Estimates, from a fitted model

ML-estimated average volume per atom [Å³ per atom]
BaMn₂NP (No. 63) = 17.8
HoIn₇Pd₃ = 21
Li₃FePCO₇ = 10.3
BaLiAlH₃Cl₉ = 23
LaMoGa₃ = 19.4
MgPbSe₂O₆ = 14.8
Tl₃Sb₃S₁₀ = 26
Li₄H₆C₆I₅SO₂ = 18.9
NaMg₄Sb₃ = 28
K₅NaCe₂Se₆O₂₄ = 16.2
Cs₂ZnH₈F₅ = 14.1
Gd₃Si₂Se₈Br = 25
KTm(MoO₄)₂ = 14.9
RbNiSO₄F = 14.0
K₄CuV₆H₈O₂₂ = 12.5
VH5O2SF3 (P21/c) = 10.4
ScPr₂MoO₆ = 13.0
Ca₂Ga₉Pt₃ = 17.5
TbAl2Rh = 18.3
FeH₅C₂SI₂O₂ = 16.6
CsCdI3 = 42
Sm₁.₉₇Bi₀.₀₃Ti₂O₇ = 12.2
Tl₂TcI₆ (No. 14) = 37
Ca₃.₄Er₀.₆Bi₃ = 31
AgH₁₀IBrN₂O₅ = 11.4
TbK₂FeGe₄O₁₂ = 14.9
Mn3FeSi5Rh9 = 13.2
Ge₄H₁₀BOCs₂Br = 17.4
LaSn2 = 29
Ca₂Mn₂Si₃O₄F₁₄ = 12.2
NdGe₂Rh₃ = 16.8
Sr₄La₂B₅H₇O₁₄ (No. 9) = 11.7